compound  symmetry  case  theory  surface energy [J/m²]
Pd8Sn2Bi  C2/m  (20-1) surface  ML-r2SCAN meta-GGA  1.1